These calculated values have been blurred a little, so none is exact

compound & space group & system & method & remark & result \\
\hline
SnO2 & - & Pt interstitial with charge +2, rutile & approximate r2SCAN & - & migration energy (along [0 0 1]) 0.7 eV \\
ZrO2 & P42/nmc & mobile interstitial Si with charge +4, tetragonal & approximate r2SCAN & The lowest form's or the saddle's largest moves, in the smaller cell and then in HSE06, add up to over 0.8 Å, so HSE06's value is less sure & energy barrier for diffusion (excluding formation) (in all three dimensions) 2.28 eV \\
SiC & F-43m & Sb_Si–V_Si complex in the +1 charge state, 3C, unpaired electrons: 2 & approximate HSE06 & - & energy barrier for diffusion (excluding formation) (in all three dimensions) 6.53 eV \\
In2O3 & Ia-3 & mobile interstitial Cu in charge state +1, bixbyite & approximate r2SCAN & - & energy barrier for diffusion (excluding formation) (in all three dimensions) 0.72 eV \\